β-In0.25Ga1.75O3/β-AlIn0.5Ga0.5O3 on β-Al1.25In0.25Ga0.5O3(010) by an ML model of a dielectric-dependent hybrid + SOC (remark: this method failed a lab check) -> conduction band discontinuity ΔEc (positive if higher in the second layer) 0.26 eV
SrBiSbO₆ in #163, (101̄2) slab by ML-r2SCAN -> VBM depth below vacuum 6.66 eV
amorphous Zr53Bi35Al7Si5 oxynitride with 34% N by ML-r²SCAN with HSE06's shift (remark: a learned potential made the glass; this method failed a lab check) -> predicted E_Tauc 2.92 eV
YIrB in #109, neutral point defect V_Y, yttrium chemical potential at its upper limit by ML-r2SCAN -> defect formation energy 4.11 eV
D03 TbMg₃ by ML-r2SCAN -> resistivity ρ at 300 K 13.3 μΩ·cm
amorphous gallium-germanium-tellurium-selenium (13 at.% Ga, 46 at.% Ge, 24 at.% Te and 17 at.% Se) by ML-HSE06 (remark: a learned potential made the glass) -> predicted gap without tail states 1.53 eV
NaP₃O₆ in #12, (111̄) slab, from the bulk band edges by ML-r2SCAN -> VBM depth below vacuum 6.86 eV
a-SiO₂/(Ca,La)Ox/a-HfO₂ (Ca:La = 50:50 in the interlayer) by ML-r2SCAN (remark: a learned potential made the glass; this method failed a lab check; the HfO2 is largely crystalline) -> ΔVt -0.789 V